These calculated values have been blurred a little, so none is exact.

For the interface segregation energy E_seg with respect to bulk Si of As substituting for Ge or Si at the Si₀.₇₅Ge₀.₂₅/Si(110) heterointerface (1.19 × 10¹⁴ atoms per square centimeter) (remark: the alloy is an ordered stand-in), approximate r2SCAN yields about -0.03 eV.
Approximate PBE0 | a pair made of substitutional hafnium on the yttrium site and an interstitial hydrogen atom in cubic yttrium(III) oxide | (+2/0) transition level above the valence band | 3.30 eV
Evaluating the metastable (+1/0) donor level above the valence band for a pair made of substitutional strontium on the hafnium site and substitutional strontium on the hafnium site in hafnium dioxide (Pca2₁) with approximate r2SCAN gives about -0.64 eV.
The short answer is that the approximate HSE06 + SOC electron Schottky barrier shift Δφ_Bn for boron replacing silicon at site 3 (surrounded by 4 Ti and 2 Si) in atomic plane 1 of sample 14 of an amorphous Ti₀.₅₀Si₀.₅₀ contact on silicon is 0.1 eV.
The predicted valence-band offset (bottom layer minus the top layer) for the 2D heterostructure TiNBr/ZrNBr (remark: this method failed a lab check: barrier for holes), using approximate r2SCAN+rVV10 with HSE06 band edges, is about 0.10 eV.
The approximate r2SCAN (VASP, relaxed, k points: 4) value of the ΔE_seg (bulk reference) for substitutional As on Ge site 5 (3 Ti, 2 Ge and 1 Si neighbors) in the amorphous Ti₀.₃₃(Si,Ge)0.67 contact film on Si₀.₅Ge₀.₅ (sample 4) is -1.12 eV.
Within approximate HSE06 + SOC, the electron Schottky barrier shift Δφ_Bn for Se for Si in plane 3 (site 1, with 3 Ge and 1 Si as neighbours) at a contact of amorphous Ti0.33(Si,Ge)0.67 on Si0.5Ge0.5, sample 4 comes to about -0.69 eV.
The value we adopt for the approximate r2SCAN (+1/0) donor level above the valence band of Si on As's site next to a vacancy of As in cubic BAs (F-43m) (remark: Si_As–v_As(+1) can rearrange into a lower defect; Si_As–v_As(0) can rearrange into a lower defect; at or just beyond a band edge in HSE06) is -0.4 eV.
Property: binding energy E_b (neutral pair from neutral constituents, positive if bound); system: a pair made of substitutional fluorine on the oxygen site and substitutional zinc on the aluminum site in sapphire (aluminium oxide); approximate HSE06 value: 8.40 eV.
According to approximate r2SCAN+rVV10 with HSE06 band edges, the valence-band offset (film minus the substrate) for cubic PbSe(111) on trigonal Ge₂Sb₂Te₅(0001) equals 0.30 eV.
The binding energy E_b ((V_Ca–Fᵢ) (q = -2) from V_Ca (q = -2) + Fᵢ (q = 0), positive if bound) for a vacancy of Ca next to interstitial F in CaF2 (Fm-3m), according to approximate PBE0, is about 0.2 eV.
